Estimates from a network trained on simulations for possibly hypothetical materials.

ML-r2SCAN gives rhombohedral Cs₂RbLaC₄ (R3, no. 146) (temperature: 300) a direction-averaged phonon thermal conductivity of the isotopically pure crystal at 300 K from the Boltzmann transport equation with r2SCAN of 1.11 W m⁻¹ K⁻¹.